# Properties predicted by machine learning for known or invented materials (not simulated directly)

1. F-43m AlAs(110) on P3121 Te(10-10): ML-r2SCAN+rVV10 (remark: this method failed a lab check) interface separation energy 0.47 J/m^2
2. As (01-12) contact to 1L-GaSe: ML-r2SCAN+rVV10 with HSE06 band edges (remark: this method failed a lab check) Schottky barrier Φ_n 1.06 eV
3. glassy As17Ge23Se36Te24: ML-r2SCAN with HSE06's shift (remark: a learned potential made the glass; this method failed a lab check) predicted Tauc bandgap E_g 1.02 eV
4. Ca8Mn3N8 (space group C2/m): ML-DFT (r2SCAN) B_0 79 GPa
5. Mo3 Os5 Si4 V6 W1 (space group P-62m): ML-DFT (r2SCAN) shear modulus μ 138 GPa
6. In3 Yb1 (space group Pm-3m), neutral V(Yb) center, Yb-rich limit: ML-DFT (r2SCAN) E_form 2.18 eV
7. Pt3Sn (111) contact to 1L-MoSi2N4: ML-r2SCAN+rVV10 with HSE06 band edges (remark: this method failed a lab check) Schottky barrier Φ_n 0.95 eV
8. N10 Ti2 W7 (space group P4/mmm): ML-hybrid DFT (HSE06) predicted band-gap energy 0.00 eV